Output of a DFT surrogate (not simulated directly):

ML-GGA-PBEsol run on Ba2YSn3 (Fmmm), (010) surface finished: surface energy γ = 0.44 J/m2
ML-r2SCAN+rVV10 run on Nb5S2 (No. 139), (001) slab finished: surface energy γ = 0.34 J/m2
ML-r²SCAN run on GeS2 (No. 217), (100) slab finished: surface energy γ = 0.32 J/m2
ML-r²SCAN run on Y3Mg8Zr6Co6Rh (No. 123), (001) slab finished: surface energy γ = 0.81 J/m2